About these data: all values are estimated by a machine-learned model of the named method and are neither calculated nor measured. Some random noise has been added.

For an interface between Lu5Si3 and Si(001) containing S on the Si sublattice (remark: an idealized interface), the ML-r2SCAN segregation energy (final minus initial energy as the dopant leaves the semiconductor interior for the best interface site) is -3.3 eV.
With exchange and correlation described by ML-HSE06, the neutral complex binding energy for one Hf atom in an interstitial position and an interstitial F atom in adjacent positions in the diamond lattice is about 5.0 eV.
In ML-r2SCAN, the dopant segregation energy (positive if the dopant prefers the semiconductor interior to every interface site) associated with an interface between ZrPt3 and SiGe(001) containing a substitutional Mg atom (remark: an idealized interface) is -1.4 eV.
For the Ti(0001)/HfC(001) (rock salt structure) junction incorporating S at a dose of 9.3e14 cm^-2 (remark: this method has passed no lab check, and failed one on pairs that react), ML-r2SCAN+rVV10 gives the relaxed work of adhesion as 1.2 J/m².
Modelling the Rh(111)/rock salt-type LiF(110) junction incorporating 1.4e15 atoms/cm² of B (remark: not checked against measurements) with ML-r2SCAN, one finds that the relaxed separation energy per unit area is about 0.2 J/m².
Next is AlAs with C substituting for As sitting right next to La at a site normally held by Al, where ML-HSE06 puts the pair binding energy (neutral charge states, negative if unbound) at about 0.8 eV.
The ML-r2SCAN segregation energy (best interface site versus semiconductor bulk, negative values favour pile-up) for an interface between ZrSi and Ge(110) containing Al substituting for Ge (remark: an idealized interface) is -0.5 eV.
Within ML-HSE06, the defect-pair binding energy for the Ge monovacancy and Sn occupying one Si site side by side in SiGe (remark: all defects neutral) comes to about 0.7 eV.
If ML-HSE06 is used for the Sn-on-In substitution immediately neighbouring an interstitial Ni atom in bixbyite In2O3, the resulting neutral binding energy (referenced to the two isolated neutral defects, positive if pairing is favoured) is -0.5 eV.
The value we adopt for the ML-r2SCAN+rVV10 relaxed work of separation of a layer of Ni(001) on a substrate of LiTaO3(11-20) (lithium niobate structure) with O impurities at 9.8e14 cm⁻² sandwiched between them (remark: this method failed a lab check: a work of adhesion's change between two substrates) is 1.17 J/m2.
For a system consisting of the nearest-neighbour configuration of the Bi_Ge substitutional defect and Ag substituting for Ge in SiGe, ordered as zinc blende (the real alloy is random), the ML-HSE06 neutral binding energy (referenced to the two isolated neutral defects, positive if pairing is favoured) is about 1.11 eV.
Modelling the Sn(100)/Sc-ended aluminium diboride-type ScB2(0001) boundary decorated with an amount of N equivalent to 0.83 ML (remark: not checked against measurements) with ML-r2SCAN, one finds that the work of separation after relaxation is 1.7 J/m².
For zinc-blende ZnTe containing Bi at a site normally held by Te and Cr substituting for Zn as nearest neighbours, ML-HSE06 gives the pair binding energy (energy of the isolated neutral defects minus that of the neutral pair) as about 1.87 eV.
With exchange and correlation described by ML-HSE06, the total association energy (energy released when the vacancy and all dopants come together, all species neutral) for the vacancy-centred Al2NV cluster in Si (Fd-3m) is about 4.7 eV.
The ML-r2SCAN number for the segregation energy per dopant atom of the O interstitial at the buried interface of Ti-covered Si(110) (remark: an idealized interface) is -1.4 eV.
For Au(111) on WB(112) (α-MoB structure) with S impurities at 3.5e14 cm⁻² between them (remark: this method has passed no lab check, and failed one on pairs that react), the relaxed interfacial work of separation expected from ML-r2SCAN+rVV10 is about 1.0 J/m2.
The value we adopt for the ML-HSE06 binding energy (separated minus paired, all defects neutral) of the first-neighbour pair formed by vanadium at a site normally held by Mo and Li on the Mo sublattice in MoS2 (P63/mmc) is 0.6 eV.
